Estimated by a model fitted to DFT

MoC(11-20) deposited on SrGeTeO6(0001)
functional: estimated r2SCAN+rVV10
remark: this method failed a lab check: work of separation
work of separation: 1 J m-2